Estimates for ideal, clean interfaces

film of PtTe2(0001) on CuSe2(001) by ML-r²SCAN+rVV10 => work of separation per unit area 0.4 J/m²
film of SrHg(110) on SiC2N4(110) by ML-r²SCAN+rVV10 (remark: this method failed a lab check: work of separation) => work of separation per unit area 1.2 J/m²
film of LaSb5O12(10-14) on GeS(001) by ML-r²SCAN+rVV10 => work of separation per unit area 1.2 J/m²
film of ZnIn2Se4(001) on Pb2ZrTiO6(110) [perovskite (100)] by ML-r²SCAN+rVV10 => work of separation per unit area 1 J/m²
P63/mmc V2AlC(10-10) on C2/c Ta2O5(110) by ML-r²SCAN+rVV10 (remark: this method failed a lab check: work of separation) => work of separation per unit area 1.4 J/m²
film of PrCd(111) on YMg(111) by ML-r²SCAN+rVV10 => work of separation per unit area 2.4 J/m²
film of LaMg2(110) on YIr2(110) by ML-r²SCAN+rVV10 => work of separation per unit area 3.7 J/m²
film of Al(110) on SnS(100) by ML-r²SCAN+rVV10 (remark: this method failed a lab check: work of separation) => work of separation per unit area 0.7 J/m²
film of Pt(100) on WSi2(110) by ML-r²SCAN+rVV10 => work of separation per unit area 5 J/m²
film of Hf2Si(211) on BaS3(100) by ML-r²SCAN+rVV10 (remark: this method failed a lab check: work of separation) => work of separation per unit area 2.8 J/m²
Pm-3m HoTl(111) on Fm-3m VN(100) by ML-r²SCAN+rVV10 => work of separation per unit area 1.9 J/m²
film of PtSe2(0001) on Sn(100) by ML-r²SCAN+rVV10 => work of separation per unit area 0.6 J/m²
P-3m1 TiSe2(0001) on I-42d AgInSe2(110) by ML-r²SCAN+rVV10 (remark: this method failed a lab check: work of separation) => work of separation per unit area 0.2 J/m²
Fm-3m ScS(100) on P21/c SrNb2O6(010) by ML-r²SCAN+rVV10 (remark: this method failed a lab check: work of separation) => work of separation per unit area 1.2 J/m²
film of Nb3Au(100) on ScPd3(100) by ML-r²SCAN+rVV10 => work of separation per unit area 4 J/m²
Fd-3m YRh2(110) on Pa-3 PdSb2(110) by ML-r²SCAN+rVV10 => work of separation per unit area 3.1 J/m²
film of W5Si3(110) on β-W(110) by ML-r²SCAN+rVV10 => work of separation per unit area 5.6 J/m²
I4/m Hf5Te4(110) on R-3m NaInS2(10-14) by ML-r²SCAN+rVV10 (remark: this method failed a lab check: work of separation) => work of separation per unit area 1 J/m²
film of SrTl(111) on ThP(100) by ML-r²SCAN+rVV10 => work of separation per unit area 1.1 J/m²
film of MoP(10-11) on Ta(100) by ML-r²SCAN+rVV10 => work of separation per unit area 4.4 J/m²
film of ScAs(100) on trigonal Pr2O3(0001) by ML-r²SCAN+rVV10 (remark: this method failed a lab check: work of separation) => work of separation per unit area 1.1 J/m²
film of Ta2C(10-10) on SrMg2Bi2(10-11) by ML-r²SCAN+rVV10 (remark: this method failed a lab check: work of separation) => work of separation per unit area 2.1 J/m²
film of TaP(101) on YCo5(11-21) by ML-r²SCAN+rVV10 => work of separation per unit area 4 J/m²
film of V3Sb(100) on TiSi(001) by ML-r²SCAN+rVV10 => work of separation per unit area 3.1 J/m²